Compound	Symmetry	System	Theory	Remark	Result
Al₅Ga₅Cu₂Ir₁₂	C222, #21	-	ML-r2SCAN	-	estimated electronic band gap 0.00 eV
Tl₂Ta₄O₁₁	C222₁, #20	-	ML-HSE06	-	ion-clamped dielectric constant 5.10
Cs3Y(PO4)2	P21	Mg on Y's site	ML-r²SCAN with HSE06 band edges	further charges may be stable	acceptor ionization energy (0/−) 1.90 eV
amorphous Si51Hf49 oxide	-	-	ML-r²SCAN with HSE06's shift	a learned potential made the glass; this method failed a lab check	estimated Tauc optical gap 6.01 eV
fcc Mg	-	isolated Ge solute atom	ML-r2SCAN	-	heat of solution with respect to the pure elemental solute -0.26 eV
Mg13Ag2	P-1	(102) surface	ML-r2SCAN	-	surface formation energy 0.73 J/m²
film of SnO₂(101) on TaC(100)	-	-	ML-r²SCAN+rVV10	this method failed a lab check	work of interfacial separation 2.49 J/m²
KYMgCdSeS3	P-1	(110) surface, from the bulk band edges	ML-HSE06	-	IP 5.76 eV
C₃₂H₂₈F₆As₈O₄Zn	P1̄, #2	-	ML-r²SCAN+rVV10	-	effective mass of electrons 5.6 m₀
SrTe2As2O	I4/mmm	(001) surface	ML-LDA	-	surface formation energy 0.25 J/m²
Mn₁₂AgMoAs₇O₃₃	P3, #143	interstitial O	ML-r²SCAN with HSE06 band edges	further charges may be stable	(+/0) thermodynamic transition level above the valence band edge 0.61 eV
HoRh₂Sn₂	I4/mmm, #139	-	ML-PBEsol	-	intrinsic resistivity at 300 K 31.0 μΩ cm
film of Ag₂F(011̄1) on Zn(0001)	-	-	ML-r²SCAN+rVV10	this method failed a lab check	work of interfacial separation 1.33 J/m²
amorphous Al53Zr29Hf12B6 oxynitride with 30% N	-	-	ML-r²SCAN with HSE06's shift	a learned potential made the glass; this method failed a lab check	estimated Tauc optical gap 3.91 eV
MoSe₂ monolayer/Zr(0001) interface	-	-	ML-r²SCAN+rVV10	-	unrelaxed work of adhesion 2.21 J/m²
Os on amorphous SiO2	-	-	ML-r2SCAN	a learned potential made the glass; this method failed a lab check	effective work function (EWF) 4.58 eV